Estimates from a network trained on simulations for possibly hypothetical materials (not simulated directly).

Sr4HfN4 (C2/c), Cu replacing Hf
functional: an ML model of the study of a defect (r²SCAN, against HSE06's band edges)
remark: further charges may be stable
formation energy of the defect with the Fermi level at mid-gap, under growth conditions that favour it: 2.46 eV

CaAl4S7 (Pmn21), missing Al atom, optimal growth conditions for forming the defect
functional: ML-r²SCAN with HSE06 band edges
remark: further charges may be stable
formation energy (E_F = E_g/2): 1.53 eV

YIrSe3 (Pnma), Ir vacancy, in the growth that favours it most
functional: ML-r²SCAN+rVV10 with HSE06 band edges
remark: further charges may be stable
formation energy (E_F = E_g/2): 1.18 eV

distrontium stannate (Cmmm), O interstitial, optimal growth conditions for forming the defect
functional: ML-r²SCAN with HSE06 band edges
remark: further charges may be stable
formation energy (E_F = E_g/2): 1.78 eV

CaPa2Se6 (C2/m), O replacing Se, optimal growth conditions for forming the defect
functional: ML-r²SCAN with HSE06 band edges
remark: further charges may be stable
formation energy (E_F = E_g/2): 0.80 eV

ZnAl2SnN4 (Pmm2), antisite Zn on the Al sublattice
functional: an ML model of the study of a defect (r²SCAN, against HSE06's band edges)
remark: further charges may be stable
formation energy of the defect with the Fermi level at mid-gap, under growth conditions that favour it: 1.10 eV

CdSnP2 (I-42d), interstitial Sn, in the growth that favours it most
functional: ML-r²SCAN with HSE06 band edges
remark: further charges may be stable
formation energy (E_F = E_g/2): 3.01 eV

KBa2InTe3 (R3m), interstitial H
functional: an ML model of the study of a defect (r²SCAN+rVV10, against HSE06's band edges)
remark: further charges may be stable
formation energy of the defect with the Fermi level at mid-gap, under growth conditions that favour it: 1.23 eV